A fitted model's guesses for real and hypothetical materials (not first-principles results):

cubic ZnS (110) deposited on cubic BaZrO₃ (100) / ML-r2SCAN+rVV10 with HSE06 band edges / valence band lineup (ZnS measured from BaZrO₃) 0.98 eV
R-3c LaAlO3(10-14) on R-3m CdCl2(0001) / ML-r2SCAN+rVV10 with HSE06 band edges / valence band lineup (LaAlO₃ measured from CdCl₂) 1.58 eV
orthorhombic CaTiO₃ (010) deposited on antifluorite Na₂Te (110) / ML-r2SCAN+rVV10 with HSE06 band edges / valence band lineup (CaTiO₃ measured from Na₂Te) -2.48 eV
P4/nmm LaOCl(001) on C2/c Y2MoO6(010) / ML-r2SCAN+rVV10 with HSE06 band edges / valence band lineup (LaOCl measured from Y₂MoO₆) -0.19 eV